formula, space group, theory, surface energy [J m-2]
hexagonal K2Zn3Sb3 (10-10), "P6_3/mcm, no. 193", ML-r2SCAN+rVV10, 0.40
hexagonal Ta5RhAs3 (0001), "P6_3/mcm, no. 193", ML-PBEsol, 1.70